Surrogate-model predictions

Q: What does ML-predicted HSE06 give for a complex of one Li atom in place of a host Al atom and the I_N substitutional defect at nearest-neighbour separation in w-AlN?
A: The energy gain upon I_N(0) + Li_Al(-2) → I_N–Li_Al(-2) is 1.49 eV.